Sr2TmNbO6 (space group Fm-3m), Nb vacancy, in the growth that favours it most
functional: ML-r2SCAN with HSE06 band edges
remark: further charges may be stable
ΔHf (EF = E_VBM + Eg/2): 4.5 eV

Cu₂GaAlSe₂S₂ (space group C2, no. 5), Mg incorporated on the Al sublattice (Mg_Al), defect formation energy minimized over growth conditions
functional: ML-r2SCAN with HSE06 band edges
remark: further charges may be stable
ΔHf (EF = E_VBM + Eg/2): 0.0 eV

La₆Zn₂O₆Te₂Se₃ (space group Imm2, no. 44), N incorporated on the Se sublattice (N_Se)
functional: an ML model of the study of a defect (r2SCAN, against HSE06's band edges, with one trapped carrier's self-interaction removed)
remark: further charges may be stable
defect formation energy at mid-gap under the most favorable growth conditions: 2.2 eV

silver scandium selenide (AgSc₅Se₈) (space group P4̄2m, no. 111), Ag vacancy defect (Vac_Ag), defect formation energy minimized over growth conditions
functional: ML-r2SCAN+rVV10 with HSE06 band edges
remark: further charges may be stable
ΔHf (EF = E_VBM + Eg/2): 0.0 eV

EuCu2SiS4 (space group I-42m), O on S's site, in the growth that favours it most
functional: ML-r2SCAN+rVV10 with HSE06 band edges
remark: further charges may be stable
ΔHf (EF = E_VBM + Eg/2): 1.3 eV

silicon (space group Cmcm, no. 63), substitutional Sn (Sn_Si)
functional: an ML model of the study of a defect (r2SCAN, against HSE06's band edges)
remark: further charges may be stable
defect formation energy at mid-gap under the most favorable growth conditions: 0.5 eV

Ba2CaO3 (space group P-3m1), interstitial P
functional: an ML model of the study of a defect (r2SCAN, against HSE06's band edges)
remark: further charges may be stable
defect formation energy at mid-gap under the most favorable growth conditions: 0.7 eV

lithium tetrachlorogallate (space group P2₁/c, no. 14), interstitial H (Hᵢ)
functional: an ML model of the study of a defect (r2SCAN+rVV10, against HSE06's band edges)
remark: further charges may be stable
defect formation energy at mid-gap under the most favorable growth conditions: 1.6 eV

calcium scandium sulfide (CaSc₂S₄) (space group Pnma, no. 62), Ti incorporated on the Sc sublattice (Ti_Sc), defect formation energy minimized over growth conditions
functional: ML-r2SCAN with HSE06 band edges
remark: further charges may be stable
ΔHf (EF = E_VBM + Eg/2): 0.1 eV

thorium selenide (Th₂Se₅) (space group Pbcn, no. 60), S incorporated on the Se sublattice (S_Se), defect formation energy minimized over growth conditions
functional: ML-r2SCAN with HSE06 band edges
remark: further charges may be stable
ΔHf (EF = E_VBM + Eg/2): 0.2 eV

LiSr₇GdMg₇O₁₆ (space group Pm, no. 6), antisite Gd on the Sr sublattice (Gd_Sr), defect formation energy minimized over growth conditions
functional: ML-r2SCAN with HSE06 band edges
remark: further charges may be stable
ΔHf (EF = E_VBM + Eg/2): -1.3 eV

tin tungsten oxide (Sn₅W₈O₂₂) (space group P6₃/m, no. 176), interstitial Cl (Clᵢ), defect formation energy minimized over growth conditions
functional: ML-r2SCAN with HSE06 band edges
remark: further charges may be stable
ΔHf (EF = E_VBM + Eg/2): 2.0 eV